A fitted model's guesses for possibly hypothetical materials.

With ML-r2SCAN+rVV10, we obtain for the 1L-WSi2N4/TaS2 interface an unrelaxed interfacial cleavage energy of 0.3 J/m2.
With ML-r2SCAN+rVV10, we obtain for monolayer SnSe on As(0001) an unrelaxed interfacial cleavage energy of 0.4 J/m2.
Calculations on the 1L-PdS2/Sn(101) interface with ML-r2SCAN+rVV10 yield an unrelaxed interfacial cleavage energy of 0.4 J/m2.
With ML-r2SCAN+rVV10, we obtain for monolayer SnSe on PtTe an unrelaxed interfacial cleavage energy of 0.4 J/m2.